{"compound": "monoclinic YIn2Ga3O9", "space_group": "P2_1/m, monoclinic", "method": "ML-r2SCAN, without spin-orbit coupling, averaged at 300 K, over all directions", "mean hole mass [mₑ]": 4.6}
{"compound": "triclinic Sc3Sn3Ge2Au3Se12", "space_group": "P-1, triclinic", "method": "ML-r2SCAN+rVV10", "bulk modulus [GPa]": 39.8}
{"compound": "rhombohedral Sr2ZnRhO6", "space_group": "R3, rhombohedral", "method": "ML-DFT-r2SCAN", "formation energy [eV/atom]": -1.90}
{"compound": "tetragonal TaMo2N", "space_group": "P4/nmm, tetragonal", "system": "(102)-oriented surface", "method": "ML-DFT-r2SCAN", "surface energy [J/m2]": 2.78}